# Surrogate-model predictions for known or invented materials (not calculations)

We ran ML-r2SCAN meta-GGA on Rb2Mg4TeSe4S in I-42m and found that its formation enthalpy is -1.4 eV per atom.
When CaRhGa2 in Pnma is calculated with ML-r2SCAN meta-GGA, the formation enthalpy is -0.7 eV per atom.
We ran ML-r2SCAN meta-GGA on PdHf3Ti6S18 in P-3m1 and found that its formation enthalpy is -1.5 eV per atom.
We ran ML-r2SCAN meta-GGA on La2NiCuZn4 in Amm2 and found that its formation enthalpy is -0.4 eV per atom.
When BaHfNi2O7 in C2 is calculated with ML-r2SCAN meta-GGA, the formation enthalpy is -2.0 eV per atom.
We ran ML-r2SCAN meta-GGA on Ni2Rh4Bi3Sb in P-4m2 and found that its formation enthalpy is -0.1 eV per atom.
We ran ML-r2SCAN meta-GGA on CaMg46Al7Ga7 in P-4m2 and found that its formation enthalpy is 0.0 eV per atom.
We ran ML-r2SCAN meta-GGA on Ca2Pt2Au in C2/c and found that its formation enthalpy is -0.9 eV per atom.
When SrGa2BiPb in P2/m is calculated with ML-r2SCAN+rVV10, the formation enthalpy is -0.4 eV per atom.
We ran ML-r2SCAN meta-GGA on ScZnCr12Si9B in I-4 and found that its formation enthalpy is -0.2 eV per atom.
We ran ML-r2SCAN+rVV10 on C11H15N3O3 in P-1 and found that its formation enthalpy is -0.2 eV per atom.
When MgSe in Fm-3m is calculated with ML-r2SCAN meta-GGA, the formation enthalpy is -1.5 eV per atom.